Al0.375Ga0.625P0.5Sb0.5/MgS on ZnSe(001) by ML-HSE06 with spin–orbit coupling -> predicted bandgap of Al0.375Ga0.625P0.5Sb0.5 1.39 eV
In0.5Ga0.5As0.5Sb0.5/AlAs0.0625Sb0.9375 on InP(001) by ML-HSE06 with spin–orbit coupling -> predicted bandgap of In0.5Ga0.5As0.5Sb0.5 0.415 eV
In0.6875Ga0.3125As/In0.625Al0.375Sb on In0.75Al0.25As(001) by ML-HSE06 with spin–orbit coupling -> predicted bandgap of In0.6875Ga0.3125As 0.395 eV
interface of AlAs with ZnSe1−xTex (x = 0.1875) on InAs0.5P0.5(001) by ML-HSE06 with spin–orbit coupling -> predicted bandgap of AlAs 1.51 eV
Al0.875Ga0.125As0.625P0.375/In0.4375Ga0.5625As0.8125P0.1875 on GaAs(001) by ML-HSE06 with spin–orbit coupling -> predicted bandgap of Al0.875Ga0.125As0.625P0.375 1.91 eV
Cd0.625Mg0.375Te/Hg0.125Mg0.875Se on GaSb(001) by ML-HSE06 with spin–orbit coupling -> predicted bandgap of Cd0.625Mg0.375Te 1.74 eV
interface of MgS with AlxGa1−xAs (x = 0.25) on InP(001) by ML-HSE06 with spin–orbit coupling -> predicted bandgap of MgS 4.01 eV
interface of InxGa1−xAs (x = 0.5) with In0.1875Al0.0625Ga0.75As0.5Sb0.5 on InP(001) by ML-HSE06 with spin–orbit coupling -> predicted bandgap of In0.5Ga0.5As 0.64 eV
interface of ZnxCd1−xSe (x = 0.5) with Al0.6875Ga0.3125As0.8125Sb0.1875 on GaSb(001) by ML-HSE06 with spin–orbit coupling -> predicted bandgap of Zn0.5Cd0.5Se 1.43 eV
In0.75Ga0.25As/Al0.6875Ga0.3125Sb on GaAs(001) by ML-HSE06 with spin–orbit coupling -> predicted bandgap of In0.75Ga0.25As 0.480 eV
interface of Ge1−xSnx (x = 0.09375) with Si1−xGex (x = 0.5) on Si0.3125Ge0.6875(001) by ML-HSE06 with spin–orbit coupling -> predicted bandgap of Ge0.90625Sn0.09375 0.397 eV
interface of In0.375Ga0.625As0.375Sb0.625 with InxAl1−xP (x = 0.625) on In0.1875Al0.8125Sb(001) by ML-HSE06 with spin–orbit coupling -> predicted bandgap of In0.375Ga0.625As0.375Sb0.625 0.163 eV
In0.875Al0.125As/In0.6875Al0.125Ga0.1875Sb on InAs0.6875Sb0.3125(110) by ML-HSE06 with spin–orbit coupling -> predicted bandgap of In0.875Al0.125As 0.264 eV
In0.6875Ga0.3125P/GaAs0.125P0.875 on GaAs0.5P0.5(001) by ML-HSE06 with spin–orbit coupling -> predicted bandgap of In0.6875Ga0.3125P 1.72 eV
interface of GaSb with InSb on In0.5625Ga0.4375As(110) by ML-HSE06 with spin–orbit coupling -> predicted bandgap of GaSb 0.56 eV
interface of MgS with InxAl1−xSb (x = 0.125) on InP(001) by ML-HSE06 with spin–orbit coupling -> predicted bandgap of MgS 3.85 eV